# Surrogate-model predictions for known or invented materials

compound & space group & functional & second-order elastic constant C44 [GPa] \\
\hline
PdLa8 & I4/mmm, tetragonal & ML-r²SCAN & 17.1 \\
Co6HfMg & P4/mmm, tetragonal & ML-r²SCAN & 103.0 \\